Surrogate-model predictions

R-3m Ti8C5(01-12) on P6/mmm YCu5(0001) by ML-estimated r2SCAN+rVV10 → interface separation energy 2.76 J/m2
Nb4O5(201) deposited on CaI2(0001) by ML-estimated r2SCAN+rVV10 (remark: this method failed a lab check: work of separation) → interface separation energy 0.3 J/m2
Mo(110) on ZrC(001) (rock salt structure) by ML-estimated r2SCAN+rVV10 (remark: this method has passed no lab check, and failed one on pairs that react) → work of interfacial separation per unit area 3.53 J/m2
Ni3P(110) deposited on ErMg(110) by ML-estimated r2SCAN+rVV10 → interface separation energy 3.2 J/m2
Th2N2Te(101) deposited on Ag2SeO4(111) by ML-estimated r2SCAN+rVV10 → interface separation energy 1.8 J/m2
I4/mmm TiAl3(101) on P63mc PbI2(0001) [4H polytype] by ML-estimated r2SCAN+rVV10 (remark: this method failed a lab check: work of separation) → interface separation energy 0.88 J/m2
MgCl2(0001) deposited on CrI3(0001) by ML-estimated r2SCAN+rVV10 → interface separation energy 0.19 J/m2
SrGd2O4(100) deposited on RbSmS2(0001) by ML-estimated r2SCAN+rVV10 → interface separation energy 0.82 J/m2
LuPd(110) deposited on ErAs(100) by ML-estimated r2SCAN+rVV10 → interface separation energy 1.7 J/m2
Ru(0001) deposited on ZrMo2(111) by ML-estimated r2SCAN+rVV10 → interface separation energy 5.83 J/m2
Cr3Si(100) deposited on InP(110) by ML-estimated r2SCAN+rVV10 (remark: this method failed a lab check: work of separation) → interface separation energy 2.46 J/m2
TaMoN(001) deposited on Ba3Nb2O8(0001) by ML-estimated r2SCAN+rVV10 (remark: this method failed a lab check: work of separation) → interface separation energy 0.44 J/m2
P63/mmc Re(0001) on Pm-3n Nb3Ge(100) by ML-estimated r2SCAN+rVV10 → interface separation energy 4.47 J/m2
Fm-3m Al(100) on R3m NiS(10-11) by ML-estimated r2SCAN+rVV10 → interface separation energy 2.04 J/m2
Ti5Te4(100) deposited on δ-NbN(100) by ML-estimated r2SCAN+rVV10 → interface separation energy 0.64 J/m2
P4/mmm MnPd(110) on Pm-3n Mo3Ga(110) by ML-estimated r2SCAN+rVV10 → interface separation energy 4 J/m2